Machine-learning estimates, not calculations

tetragonal ZrO2 in P4_2/nmc, interstitial gold diffusion, singly positive by estimated HSE06 hybrid DFT → migration barrier 1.55 eV
diamond-cubic Ge in Fd-3m, vanadium (V, which isn't a vacancy) on Ge's site next to interstitial C by surrogate HSE06 hybrid DFT → binding energy (positive if they attract) (vanadium_Ge(+1) + C_i(0) → vanadium_Ge–C_i(+1)) 0.93 eV
alpha-quartz SiO2 in P3221, Mg on Si's site next to Zn on Si's site by ML-predicted HSE06 hybrid DFT (remark: shallow levels aren't counted) → transition level above valence band (0/-1) 2.31 eV
polar orthorhombic HfO2 in Pca2_1, La_Hf–W_Hf complex by ML-predicted HSE06 hybrid DFT → binding energy (positive if they attract) (La_Hf(-1) + W_Hf(0) → La_Hf–W_Hf(-1)) 0.15 eV
bixbyite In2O3, Mo_In–V_O complex by ML-predicted HSE06 hybrid DFT (remark: shallow levels aren't counted) → transition level below conduction band (+4/+3) 0.98 eV
4H-SiC in P63mc, Cl on C's site next to In on Si's site by ML-estimated HSE06 hybrid DFT → binding energy (positive if they attract) (Cl_C(+1) + In_Si(-1) → Cl_C–In_Si(0)) 1.27 eV
alpha-Al2O3 in R-3c, As on O's site next to S on O's site by surrogate HSE06 hybrid DFT (remark: shallow levels aren't counted) → transition level below conduction band (+2/+1) 6.02 eV
rutile SnO2 in P42/mnm, As on O's site next to a vacancy of Sn by ML-estimated HSE06 hybrid DFT → binding energy (positive if they attract) (between neutral defects) 5.9 eV
diamond cubic Si in Fd-3m, As on Si's site next to interstitial Co by ML-predicted HSE06 hybrid DFT → binding energy (positive if they attract) (As_Si(+1) + Co_i(0) → As_Si–Co_i(+1)) -0.08 eV
GaN, Si_N–Li_i complex by ML-estimated HSE06 hybrid DFT → binding energy (positive if they attract) (Si_N(+3) + Li_i(+1) → Si_N–Li_i(+4)) -0.44 eV
InGaZnO4 in P2/m, Sr_Ga–W_Ga complex, ordered alloy by estimated HSE06 hybrid DFT (remark: shallow levels aren't counted) → transition level above valence band (+1/0) 2.95 eV
2H-MoS2 in P63/mmc, Sr on Mo's site next to Zr on Mo's site by surrogate HSE06 hybrid DFT (remark: shallow levels aren't counted) → transition level above valence band (0/-1) 0.1 eV